{"compound": "amorphous Zr0.47Hf0.33La0.2O1.9", "method": "ML-r2SCAN meta-GGA", "remark": "a learned potential made the glass", "static relative permittivity εr": 22.7}